formula, space group, method, longitudinal sound speed [km/s]
Ba8NiAu3, Ibca, ML-r²SCAN, 2.1